Machine-learning estimates

ML-r2SCAN+rVV10 run on In3Cu3SiSe8 (No. 81) finished: elastic tensor component C44 = 31.0 GPa